Compound	Space group	Case	Functional	Remark	Formation energy with Fermi level in mid gap [eV]
CaSn₂O₃	Pnma, orthorhombic	vacant oxygen site, in the growth regime where the defect forms most readily	ML-r²SCAN with HSE06 band edges	further charges may be stable	1.44
TeMoPtSe₄O₂	P6̄m2, hexagonal	nitrogen incorporated on the oxygen sublattice, in the growth regime where the defect forms most readily	ML-r²SCAN+rVV10 with HSE06 band edges	further charges may be stable	2.16